Surrogate-model predictions

Crystal; Space group; Case; Theory; Remark; Result
hafnium oxide; #29; vacancy–oxygen complex (V_{Hf}–Oᵢ); ML-HSE06; shallow levels aren't counted; E_c − ε(4-/6-) 2.98 eV
zinc-blende GaAs; F-43m; B on Ga's site next to Lu on Ga's site; surrogate HSE06; -; pairing energy (E_F at the CBM, isolated defects minus complex) 0.15 eV
zinc telluride; #216; diffusion of interstitial magnesium, zinc-blende, 2+ charge state; estimated HSE06; -; migration barrier 0.74 eV
disilicon dinitride oxide; #36; diffusion of interstitial yttrium, orthorhombic, 3+ charge state; estimated r2SCAN; -; migration barrier 1.22 eV
rutile GeO2; P42/mnm; P on Ge's site next to Ta on Ge's site; surrogate HSE06; shallow levels aren't counted; ε(2+/0) − E_v 3.04 eV
alpha-Al2O3; R-3c; Li on Al's site next to a vacancy of O; ML-HSE06; -; pairing energy (Li_{Al}²⁻ + V_{O}²⁺ → (Li_{Al}–V_{O})⁰, isolated defects minus complex) 2.62 eV
cadmium telluride; #216; diffusion of interstitial titanium, zinc-blende, neutral charge state; ML-predicted r2SCAN; -; migration barrier 0.9 eV
silicon-I; -; gold–scandium complex (AuSi–ScSi); ML-predicted HSE06; -; pairing energy (Au_{Si}⁰ + Sc_{Si}⁰ → (Au_{Si}–Sc_{Si})⁰, isolated defects minus complex) 1.75 eV